{"formula": "C19H13Br2N3S2", "sg": "No. 15", "xc": "ML-r²SCAN+rVV10", "estimated band gap [eV]": 2.7}